Machine-learning estimates for possibly hypothetical materials.

crystalline Ag₃Ni on amorphous HfSiO₄ by ML-r2SCAN (remark: a learned potential made the glass; this method failed a lab check) -> effective metal work function 4.55 eV
PbTi on amorphous ZrO₂, with 2 O/nm² at the interface by ML-r2SCAN (remark: a learned potential made the glass; this method failed a lab check) -> effective metal work function 3.76 eV
Cd₃Be on amorphous Al₂O₃ by ML-r2SCAN (remark: a learned potential made the glass; this method failed a lab check) -> effective metal work function 3.75 eV
MgNi on amorphous HfO₂, with 2 O/nm² at the interface by ML-r2SCAN (remark: a learned potential made the glass; this method failed a lab check) -> effective metal work function 3.61 eV
crystalline Hf₃MoN₄ on amorphous HfO₂ by ML-r2SCAN (remark: a learned potential made the glass; this method failed a lab check) -> effective metal work function 3.70 eV
crystalline Sc₃Zr on amorphous HfSiO₄, with 7 O/nm² at the interface by ML-r2SCAN (remark: a learned potential made the glass; this method failed a lab check) -> effective metal work function 3.65 eV
La₃Au on amorphous ZrO₂ by ML-r2SCAN (remark: a learned potential made the glass; this method failed a lab check) -> effective metal work function 3.57 eV
largely disordered HfPt on amorphous SiO₂ by ML-r2SCAN (remark: a learned potential made the glass; this method failed a lab check) -> effective metal work function 3.73 eV
Y₃Ru on amorphous HfO₂, with 2 O/nm² at the interface by ML-r2SCAN (remark: a learned potential made the glass; this method failed a lab check) -> effective metal work function 3.31 eV
MnIn on amorphous Al₂O₃ by ML-r2SCAN (remark: a learned potential made the glass; this method failed a lab check) -> effective metal work function 4.23 eV
crystalline BaZr on amorphous ZrO₂ by ML-r2SCAN (remark: a learned potential made the glass; this method failed a lab check) -> effective metal work function 3.52 eV
crystalline ScVN₂ on amorphous ZrO₂ by ML-r2SCAN (remark: a learned potential made the glass; this method failed a lab check) -> effective metal work function 3.72 eV
ZrTa on amorphous HfSiO₄ by ML-r2SCAN (remark: a learned potential made the glass; this method failed a lab check) -> effective metal work function 3.96 eV
Sn₃Ni on amorphous ZrO₂ by ML-r2SCAN (remark: a learned potential made the glass; this method failed a lab check) -> effective metal work function 4.29 eV
Zr on amorphous ZrO2 by ML-r2SCAN (remark: a learned potential made the glass; this method failed a lab check) -> effective metal work function 3.69 eV
Ir3Lu on amorphous ZrO2 by ML-r2SCAN (remark: a learned potential made the glass; this method failed a lab check) -> effective metal work function 4.14 eV
crystalline PtW on amorphous HfO₂ by ML-r2SCAN (remark: a learned potential made the glass; this method failed a lab check) -> effective metal work function 4.50 eV
IrRh on amorphous ZrO₂ by ML-r2SCAN (remark: a learned potential made the glass; this method failed a lab check) -> effective metal work function 4.81 eV
GaPb on amorphous HfO₂ by ML-r2SCAN (remark: a learned potential made the glass; this method failed a lab check) -> effective metal work function 4.07 eV
crystalline Y₃Pb on amorphous HfO₂ by ML-r2SCAN (remark: a learned potential made the glass; this method failed a lab check) -> effective metal work function 3.31 eV
crystalline MoAlN₂ on amorphous HfO₂, with 4.5 O/nm² at the interface by ML-r2SCAN (remark: a learned potential made the glass; this method failed a lab check) -> effective metal work function 4.69 eV
Ga₃Mg on amorphous HfSiO₄ by ML-r2SCAN (remark: a learned potential made the glass; this method failed a lab check) -> effective metal work function 3.82 eV
MoCa on amorphous SiO2 by ML-r2SCAN (remark: a learned potential made the glass; this method failed a lab check) -> effective metal work function 3.03 eV
MoTa on amorphous HfO₂, with 4.5 O/nm² at the interface by ML-r2SCAN (remark: a learned potential made the glass; this method failed a lab check) -> effective metal work function 4.09 eV
AuTa on amorphous SiO₂ by ML-r2SCAN (remark: a learned potential made the glass; this method failed a lab check) -> effective metal work function 4.32 eV
Hf₃Au on amorphous ZrO₂ by ML-r2SCAN (remark: a learned potential made the glass; this method failed a lab check) -> effective metal work function 3.71 eV
Ti₃W on amorphous ZrO₂, with 7 O/nm² at the interface by ML-r2SCAN (remark: a learned potential made the glass; this method failed a lab check) -> effective metal work function 3.68 eV
Os3Mn on amorphous HfO2 by ML-r2SCAN (remark: a learned potential made the glass; this method failed a lab check) -> effective metal work function 4.34 eV
largely disordered IrAl on amorphous Al₂O₃ by ML-r2SCAN (remark: a learned potential made the glass; this method failed a lab check) -> effective metal work function 4.34 eV
Pt₃Cu on amorphous HfO₂, with 4.5 O/nm² at the interface by ML-r2SCAN (remark: a learned potential made the glass; this method failed a lab check) -> effective metal work function 5.90 eV
crystalline Os₃Ti on amorphous Al₂O₃ by ML-r2SCAN (remark: a learned potential made the glass; this method failed a lab check) -> effective metal work function 4.66 eV
Cr₃In on amorphous ZrO₂ by ML-r2SCAN (remark: a learned potential made the glass; this method failed a lab check) -> effective metal work function 4.08 eV